Surrogate-model predictions

ZB InP, complex formed by Li in an interstitial position and Si substituting for In (Liᵢ–Si_In) / ML-predicted HSE06 / complex binding energy (Si_In⁺ + Liᵢ⁺ ⇌ (Si_In–Liᵢ)²⁺, > 0 is attractive): -0.4 eV
HfZrO4 (Pc), W on Hf's site next to a vacancy of Hf, an ordered alloy / surrogate HSE06 / complex binding energy (W_Hf²⁺ + Vac_Hf⁻ ⇌ (W_Hf–Vac_Hf)⁺, > 0 is attractive): 0.73 eV
baddeleyite-type HfO₂, complex formed by Si substituting for O and Ag substituting for Hf (SiO–AgHf) / ML-predicted HSE06 / complex binding energy (neutral pair from neutral constituents, > 0 is attractive): 7.5 eV
N₂OSi₂ (No. 36), complex formed by Zn substituting for Si and Lu substituting for Si (ZnSi–LuSi) / surrogate HSE06 / complex binding energy (neutral pair from neutral constituents, > 0 is attractive): 0.98 eV
zinc-blende Si₀.₅Ge₀.₅, complex formed by Sb substituting for Si and Hf substituting for Si (SbSi–HfSi), atomically ordered alloy / estimated HSE06 / complex binding energy (Hf_Si⁰ + Sb_Si⁺ ⇌ (Hf_Si–Sb_Si)⁺, > 0 is attractive): -0.03 eV
β-Ga₂O₃, complex formed by Cu in an interstitial position and Mo substituting for Ga (Cuᵢ–Mo_Ga) / surrogate HSE06 / complex binding energy (Mo_Ga²⁺ + Cuᵢ⁺ ⇌ (Mo_Ga–Cuᵢ)³⁺, > 0 is attractive): -0.56 eV
ZB AsGa, complex formed by a Ga vacancy defect and Mn substituting for Ga (VGa–MnGa) / ML-HSE06 / complex binding energy (neutral pair from neutral constituents, > 0 is attractive): 0.38 eV
ceria (CeO₂) (No. 225), complex formed by C in an interstitial position and Zr substituting for Ce (Cᵢ–Zr_Ce) / surrogate HSE06 / complex binding energy (neutral pair from neutral constituents, > 0 is attractive): 0.89 eV
rutile O₂Sn (No. 136), complex formed by Mg substituting for Sn and Mg substituting for Sn (MgSn–MgSn) / ML-predicted HSE06 / complex binding energy (Mg_Sn⁰ + Mg_Sn⁺ ⇌ (Mg_Sn–Mg_Sn)⁺, > 0 is attractive): 1.41 eV
bixbyite In₂O₃ (No. 206), complex formed by Ni in an interstitial position and Ta substituting for In (Niᵢ–Ta_In) / estimated HSE06 / complex binding energy (Ta_In²⁺ + Niᵢ²⁺ ⇌ (Ta_In–Niᵢ)⁴⁺, > 0 is attractive): -1.5 eV
β-Si3N4 (P63/m), Zr on Si's site next to interstitial H / ML-estimated HSE06 / complex binding energy (Fermi level at the conduction band minimum, > 0 is attractive): -0.15 eV
wurtzite GaN (P63mc), Cl on N's site next to Hf on Ga's site / ML-estimated HSE06 / complex binding energy (Cl_N²⁺ + Hf_Ga⁺ ⇌ (Cl_N–Hf_Ga)³⁺, > 0 is attractive): -1.14 eV